Estimated by a model fitted to DFT

Task: estimate the ML-predicted r2SCAN result for Cl(i) in the +3 charge state in zinc-blende InP.
Answer: activation energy for migration 1.53 eV

Q: What does estimated r2SCAN give for the +1 state of the Fe interstitial in MgO (Fm-3m) (rock-salt)?
A: The energy barrier for diffusion (excluding formation) is 0.29 eV.

Q: What does ML-predicted r2SCAN give for Si-site Ag with an adjacent Si vacancy in NiSi (orthorhombic)?
A: The migration barrier is 1.79 eV.

Task: estimate the ML-HSE06 result for Te migration by the vacancy mechanism in SnO (P4/nmm) (tetragonal, on O's site, paired with a vacancy of O, charge 0).
Answer: rate-limiting migration barrier 2.44 eV

Q: What does ML-predicted r2SCAN give for the Ni_Al-V_Al pair in Al (Fm-3m) (fcc)?
A: The energy barrier for diffusion (excluding formation) is 1 eV.

Q: What does ML-predicted HSE06 give for Zn-site Ge with an adjacent Zn vacancy carrying total charge -2 in ZnS (F-43m) (zinc-blende)?
A: The migration barrier is 1.66 eV.

Q: What does ML-estimated r2SCAN give for interstitial Co diffusion in TiO2 (P42/mnm) (rutile, charge +2)?
A: The long-range migration barrier is 1.16 eV.

Task: estimate the ML-predicted r2SCAN result for Zr(i) in charge state +2 in garnet Y3Al5O12.
Answer: long-range migration barrier 1.32 eV